At the ML-r2SCAN meta-GGA level, YFeSi4Rh (space group I4/m) shows a single-crystal elastic constant C66 of 70 GPa.
According to ML-r2SCAN meta-GGA, Cr2ZnGe (space group P4/mmm) has a single-crystal elastic constant C66 of 71 GPa.
At the ML-r2SCAN meta-GGA level, Sc11In6Si4 (space group I4/mmm) shows a single-crystal elastic constant C66 of 60 GPa.
According to ML-r2SCAN meta-GGA, Mn5GeAs (space group P4/mmm) has a single-crystal elastic constant C66 of 55 GPa.